These calculated values have been blurred a little, so none is exact

| formula | space group | case | method | remark | result |
|---|---|---|---|---|---|
| GeO2 | P3121 | In migration by the interstitial mechanism, α-quartz, charge +1 | approximate hybrid DFT (HSE06) | The lowest form's or the saddle's largest moves, in the smaller cell and then in HSE06, add up to over 0.8 Å, so HSE06's value is less sure | [0 0 1] migration barrier 0.08 eV |
| aluminum oxide (Al2O3) | R-3c, #167 | diffusion of interstitial chlorine, corundum, 1+ charge state | approximate DFT (r2SCAN) | - | 3D migration barrier 1.25 eV |
| 2H-AlN | - | substitutional magnesium on the aluminum site paired with substitutional silicon on the aluminum site | approximate hybrid DFT (HSE06) | - | association energy for n-type limit, E_F = E_c (positive = bound) 0.71 eV |
| ordered In0.5Ga0.5As | P-4m2, #115 | diffusion of interstitial chlorine, ordered zinc-blende, 1- charge state | approximate DFT (r2SCAN) | The lowest form's or the saddle's largest moves, in the smaller cell and then in HSE06, add up to over 0.8 Å, so HSE06's value is less sure | ΔE_m for migration in the (0 0 1) plane 0.55 eV |
| zinc-blende GaAs | F-43m | In on Ga's site next to Sn on Ga's site | approximate hybrid DFT (HSE06) | - | association energy for n-type limit, E_F = E_c (positive = bound) -0.64 eV |
| β-Ga2O3 | C2/m | S on O's site next to a vacancy of Ga | approximate hybrid DFT (HSE06) | S_O–v_Ga(+5) may not be converged; S_O–v_Ga can rearrange into a lower defect; S_O(+4) may not be converged; the host may rearrange around S_O(+4); v_Ga(+2) can rearrange into a lower defect; the host may rearrange around v_Ga(+2); v_Ga can rearrange into a lower defect | association energy for Fermi level at the host's own trapped hole's level (positive = bound) 6.78 eV |
| ordered Hf0.5Zr0.5O2 | Pc, #7 | substitutional magnesium on the hafnium site paired with substitutional scandium on the hafnium site, long-range-ordered alloy | approximate hybrid DFT (HSE06) | the host may rearrange around Mg_Hf–Sc_Hf(+2); the host may rearrange around Mg_Hf–Sc_Hf(+1) | (2+/1+) CTL above the VBM 0.84 eV |
| α-quartz SiO2 | P3221 | Mg on Si's site next to interstitial H | approximate hybrid DFT (HSE06) | Mg_Si–H_i(-3) is lower with its parts further apart; the host may rearrange around Mg_Si–H_i(-3); Mg_Si–H_i(-3) may not be converged | (1-/3-) CTL above the VBM 7.8 eV |
| wurtzite GaN | P6_3mc, #186 | substitutional lithium on the gallium site paired with substitutional manganese on the gallium site | approximate hybrid DFT (HSE06) | - | association energy for neutral pair from neutral constituents (positive = bound) 1.74 eV |
| monoclinic HfO2 | P21/c | La on Hf's site | approximate hybrid DFT (HSE06) | the host may rearrange around La_Hf(+1); the host may rearrange around La_Hf(+2) | (2+/1+) CTL above the VBM 0.27 eV |
| cubic Y2O3 | Ia-3 | Hf on Y's site next to Hf on Y's site | approximate hybrid DFT (HSE06) | - | association energy for Hf_{Y} (q = +1) + Hf_{Y} (q = +1) → (Hf_{Y}-Hf_{Y}) (q = +2) (positive = bound) -0.43 eV |
| SiC | P63mc | Te migration by the vacancy mechanism, 4H, on Si's site, paired with a vacancy of Si, charge -2 | approximate DFT (r2SCAN) | - | ΔE_m for migration in the (0 0 1) plane 4.48 eV |
| monoclinic ZrO2 | - | substitutional lanthanum on the zirconium site paired with substitutional titanium on the zirconium site | approximate hybrid DFT (HSE06) | the host may rearrange around La_Zr–Ti_Zr(+1); the host may rearrange around La_Zr–Ti_Zr(+2) | (2+/1+) CTL above the VBM 0.75 eV |
| diamond cubic Si | Fd-3m, #227 | gold substitutional paired with a tellurium substitutional | approximate hybrid DFT (HSE06) | - | association energy for n-type limit, E_F = E_c (positive = bound) 2.06 eV |
| diamond-cubic Ge | Fd-3m, #227 | carbon substitutional paired with a phosphorus substitutional | approximate hybrid DFT (HSE06) | - | (0/1-) CTL above the VBM 0.35 eV |
| HfSiO4 | I4_1/amd, #141 | diffusion of interstitial copper, zircon-type, 2+ charge state, unpaired electrons: 1 | approximate DFT (r2SCAN) | - | [0 0 1] migration barrier 0.3 eV |
| bixbyite In2O3 | Ia-3 | Ge on In's site next to N on O's site | approximate hybrid DFT (HSE06) | - | (3+/0) CTL above the VBM 1.85 eV |
| zinc-blende BN | - | substitutional carbon on the boron site paired with substitutional carbon on the nitrogen site | approximate hybrid DFT (HSE06) | - | (1+/0) CTL above the VBM 0.14 eV |
| cadmium telluride (CdTe) | F-43m, #216 | diffusion of interstitial platinum, zinc-blende, neutral charge state | approximate hybrid DFT (HSE06) | - | 3D migration barrier 0.3 eV |
| tungstenite (WS2) | P6_3/mmc, #194 | substitutional chlorine on the sulfur site | approximate hybrid DFT (HSE06) | - | (1+/0) CTL below the CBM 0.33 eV |
| gallium antimonide (GaSb) | F-43m, #216 | diffusion of interstitial nitrogen, zinc-blende, 1- charge state | approximate DFT (r2SCAN) | r2SCAN's barrier changed by -0.35 eV from the smaller supercell to the larger, so it may not be converged in the cell's size; The final single points moved r2SCAN's barrier by +0.31 eV, so it depends on the k-points, or on which electronic state a run finds | 3D migration barrier 1.18 eV |